Approximate values from a learned model for materials that may not exist:

formula; space group; theory; cohesive energy [eV/atom]
orthorhombic Tm2Ni4Ga3; Cmce; ML-r²SCAN; 4.56